Surrogate-model predictions

{"formula": "polar orthorhombic HfO2", "sg": "Pca21", "case": "fluorine interstitial paired with the nitrogen interstitial", "xc": "ML-estimated hybrid DFT (HSE06)", "pair binding energy (positive if bound) for F_i^- + N_i^+ -> (F_i-N_i)^0 [eV]": 0.69}
{"formula": "zinc oxide (ZnO)", "case": "barium at the zinc position paired with the sodium interstitial", "xc": "ML-hybrid DFT (HSE06)", "pair binding energy (positive if bound) for Fermi energy at mid-gap [eV]": 0.16}
{"formula": "alpha-Al2O3", "case": "titanium at the aluminum position paired with the cobalt interstitial", "xc": "estimated hybrid DFT (HSE06)", "pair binding energy (positive if bound) for Ti_Al^+ + Co_i^3+ -> (Ti_Al-Co_i)^4+ [eV]": -1.25}
{"formula": "monoclinic ZrO2", "sg": "P21/c", "case": "Sn on Zr's site next to interstitial N", "xc": "surrogate hybrid DFT (HSE06)", "pair binding energy (positive if bound) for Sn_Zr^0 + N_i^- -> (Sn_Zr-N_i)^- [eV]": 0.24}